Estimated by a model fitted to DFT

Crystal	Space group	Case	Theory	Remark	Result
ZnTe	-	S atom occupying a Te lattice site paired with Cr at an interstitial site	ML-hybrid DFT (HSE06)	shallow levels aren't counted	trap depth Ec − Et (2+/+) 2.06 eV
monoclinic HfO2	P21/c, no. 14	La atom occupying a Hf lattice site paired with a Na atom occupying a Hf lattice site	estimated hybrid DFT (HSE06)	shallow levels aren't counted	trap depth Ec − Et (+/0) 5.15 eV
ZrHfO4	Pc, no. 7	In atom occupying a Hf lattice site paired with a Na atom occupying a Hf lattice site, compositionally ordered alloy	surrogate hybrid DFT (HSE06)	shallow levels aren't counted	trap depth Ec − Et (+/0) 4.96 eV
β-Si3N4	P63/m	Li on Si's site next to interstitial Be	ML-estimated hybrid DFT (HSE06)	shallow levels aren't counted	trap depth Ec − Et (+/0) 5.05 eV
C	Fd-3m, no. 227	substitutional vanadium impurity paired with the vacancy	ML-estimated hybrid DFT (HSE06)	shallow levels aren't counted	trap depth Ec − Et (2−/3−) 0.16 eV
hafnon (HfSiO4)	-	Se atom occupying an O lattice site paired with a W atom occupying a Si lattice site	ML-predicted hybrid DFT (HSE06)	shallow levels aren't counted	trap depth Ec − Et (0/−) 1.46 eV
alpha-SnO	P4/nmm, no. 129	Zn atom occupying a Sn lattice site paired with Na at an interstitial site	ML-hybrid DFT (HSE06)	shallow levels aren't counted	trap depth Ec − Et (0/−) 0.4 eV
sapphire (Al2O3)	-	Be atom occupying an Al lattice site paired with a Si atom occupying an Al lattice site	ML-estimated hybrid DFT (HSE06)	shallow levels aren't counted	trap depth Ec − Et (2+/+) 7.61 eV
h-BN	-	C atom occupying a N lattice site paired with a Lu atom occupying a B lattice site	estimated hybrid DFT (HSE06)	shallow levels aren't counted	trap depth Ec − Et (+/0) 3.87 eV
hexagonal La2O3	P-3m1	In on La's site next to Zn on La's site	estimated hybrid DFT (HSE06)	shallow levels aren't counted	trap depth Ec − Et (3−/5−) 0.22 eV
rutile TiO2	-	Ba atom occupying a Ti lattice site paired with a Li atom occupying a Ti lattice site	ML-estimated hybrid DFT (HSE06)	shallow levels aren't counted	trap depth Ec − Et (−/3−) 2.32 eV
cubic Sc2O3	-	N atom occupying an O lattice site paired with Ni at an interstitial site	surrogate hybrid DFT (HSE06)	shallow levels aren't counted	trap depth Ec − Et (2+/+) 4.23 eV
4H-SiC	P63mc, no. 186	Cu atom occupying a Si lattice site paired with an O atom occupying a C lattice site	surrogate hybrid DFT (HSE06)	shallow levels aren't counted	trap depth Ec − Et (0/−) 1.48 eV
zircon-type ZrSiO4	-	Be atom occupying a Zr lattice site paired with a Se atom occupying an O lattice site	ML-estimated hybrid DFT (HSE06)	shallow levels aren't counted	trap depth Ec − Et (0/−) 4.24 eV
diamond cubic Si	Fd-3m	interstitial C next to interstitial Li	ML-estimated hybrid DFT (HSE06)	shallow levels aren't counted	trap depth Ec − Et (0/−) 0.09 eV